# Approximate values from a learned model

We ran ML-r2SCAN on NiPd9Tl2 (Cm) and found that its heat of formation is -0.10 eV per atom.
When Sr3Sc2P4 (C2/c) is calculated with ML-r2SCAN, the heat of formation is -1.36 eV per atom.
We ran ML-r2SCAN on TiVAg (I4/mmm) and found that its heat of formation is 0.00 eV per atom.
When RbCdBr3 (C2/c) is calculated with ML-r²SCAN+rVV10, the heat of formation is -1.42 eV per atom.